Values estimated by a neural network for possibly hypothetical materials (not calculations).

With ML-DFT-r2SCAN, we obtain for Sn₃RuSe₇ in R3m a high-frequency dielectric constant ε_∞ (r2SCAN) of 11.7.
Calculations on silver metasilicate (Ag₂SiO₃) in P2₁/c with ML-DFT-HSE06 yield an electronic contribution to the dielectric constant of 3.68.
With ML-DFT-HSE06, we obtain for cobalt thiogallate (CoGa₂S₄) in Iba2 an electronic contribution to the dielectric constant of 5.80.
With ML-DFT-r2SCAN, we obtain for Mg₂InTaO₆ in R3 a high-frequency dielectric constant ε_∞ (r2SCAN) of 3.98.
Calculations on zinc chloride (ZnCl₂) in P4₂/mnm with ML-DFT-r2SCAN yield a high-frequency dielectric constant ε_∞ (r2SCAN) of 3.48.
With ML-DFT-r2SCAN, we obtain for NaBi₃S₅ in C2/c a high-frequency dielectric constant ε_∞ (r2SCAN) of 10.3.
With ML-DFT-r2SCAN, we obtain for ScVWO7 in P21 a high-frequency dielectric constant ε_∞ (r2SCAN) of 4.17.
Calculations on Cs3GaF6 in R-3m with ML-DFT-r2SCAN yield a high-frequency dielectric constant ε_∞ (r2SCAN) of 2.24.
With ML-DFT-r2SCAN, we obtain for BaCu₂O₄ in C2/m an electronic contribution to the dielectric constant of 5.34.
With ML-DFT-HSE06, we obtain for Rb₂TiO₄ in Pnma an electronic contribution to the dielectric constant of 2.60.
With ML-DFT-HSE06, we obtain for HgSn₂IF₅ in Pmma an electronic contribution to the dielectric constant of 4.04.
Calculations on Sr₂IrTaO₆ in I4/m with ML-DFT-HSE06 yield an electronic contribution to the dielectric constant of 5.08.